Machine-learning estimates, not calculations

According to estimated r2SCAN+rVV10, Im-3m Na(110) on P42/nmc HfO2(001) (remark: this method failed a lab check: work of separation) has a work of separation of 0.87 J/m2.
According to estimated r2SCAN+rVV10, I4/mmm TiAl3(001) on P-3m1 Ni2In3(10-10) has a work of separation of 3.03 J/m2.